Machine-learning estimates, not calculations

estimated r2SCAN+rVV10 run on Ta₃B₂(100) on MgAg(110) finished: separation work = 2.74 J/m²
estimated r2SCAN+rVV10 run on RuAl(110) on MnBi(101̄0) finished: separation work = 2.44 J/m²
estimated r2SCAN+rVV10 run on Ta₄AlC₃(0001) on Ca₄As₂O(101) (remark: this method failed a lab check: work of separation) finished: separation work = 1.84 J/m²
estimated r2SCAN+rVV10 run on Cu(001) on TiSi2(010) (C49 structure) (remark: this method has passed no lab check, and failed one on pairs that react) finished: ideal work of separation (W_sep) = 3.14 J/m²
estimated r2SCAN+rVV10 run on RuSb₂(101) on Ba₃In₂O₆(001) finished: separation work = 0.86 J/m²
estimated r2SCAN+rVV10 run on Fm-3m TaN(100) on F-43m ScPdSb(100) (remark: this method failed a lab check: work of separation) finished: separation work = 1.71 J/m²
estimated r2SCAN+rVV10 run on Ba₃SnO(111) on Ag₂ZnSiS₄(010) (remark: this method failed a lab check: work of separation) finished: separation work = 1.43 J/m²
estimated r2SCAN+rVV10 run on ScNiSb(110) on CuInSe₂(101) finished: separation work = 1.31 J/m²